Machine-learning estimates, not calculations

With estimated r²SCAN+rVV10, we obtain for hexagonal GaN(10-10) with a tetragonal Fe2B(101) overlayer (remark: this method failed a lab check: work of separation) a work of separation W_sep of 2.3 J/m^2. Calculations on Pnma BaSi2O5(100) on R-3m RbLuO2(10-14) with estimated r²SCAN+rVV10 yield a work of separation W_sep of 0.8 J/m^2. With estimated r²SCAN+rVV10, we obtain for P6/mmm HfB2(10-11) on Fm-3m K2Se(110) (remark: this method failed a lab check: work of separation) a work of separation W_sep of 0.92 J/m^2. Calculations on orthorhombic Cr3C2(001) with a cubic ZrIr3(100) overlayer with estimated r²SCAN+rVV10 yield a work of separation W_sep of 6.21 J/m^2. Calculations on rhombohedral RbSmS2(10-14) with a tetragonal MoSi2(101) overlayer with estimated r²SCAN+rVV10 (remark: this method failed a lab check: work of separation) yield a work of separation W_sep of 1.04 J/m^2. With estimated r²SCAN+rVV10, we obtain for Pb(001) on a LaInO3(010) substrate (remark: this method failed a lab check: a work of adhesion's change between two substrates) a work of separation W_sep of 1.76 J/m^2. Calculations on P63/mmc Hf(0001) on P-421c Pd4Se(100) with estimated r²SCAN+rVV10 yield a work of separation W_sep of 4.96 J/m^2. Calculations on monoclinic PbTi3O7(100) with an antifluorite Mg2Si(111) overlayer with estimated r²SCAN+rVV10 yield a work of separation W_sep of 1.28 J/m^2. With estimated r²SCAN+rVV10, we obtain for R-3m AgScO2(0001) on P63/mmc Al5C3N(0001) a work of separation W_sep of 1.62 J/m^2. With estimated r²SCAN+rVV10, we obtain for Fm-3m Rh(110) on Cmmm Ta5B6(010) a work of separation W_sep of 5.65 J/m^2. Calculations on WC-type ZrTe(11-20) with a hexagonal Cr2AlC(0001) overlayer with estimated r²SCAN+rVV10 yield a work of separation W_sep of 2.91 J/m^2. With estimated r²SCAN+rVV10, we obtain for cubic CdTe(111)B with a cubic TbHg(111) overlayer (remark: this method failed a lab check: work of separation) a work of separation W_sep of 1.9 J/m^2. With estimated r²SCAN+rVV10, we obtain for I4/m Nb5Se4(100) on P63/mmc InSe(0001) (remark: this method failed a lab check: work of separation) a work of separation W_sep of 0.15 J/m^2. With estimated r²SCAN+rVV10, we obtain for tetragonal TiSb2(112) with a monoclinic MoO2(010) overlayer a work of separation W_sep of 1.58 J/m^2. With estimated r²SCAN+rVV10, we obtain for Ni(111) on a PdSi(011) substrate (remark: this method has passed no lab check, and failed one on pairs that react) a work of separation W_sep of 3.63 J/m^2. With estimated r²SCAN+rVV10, we obtain for Fm-3m Mg2Si(111) on F-43m AlP(111)B a work of separation W_sep of 0.94 J/m^2.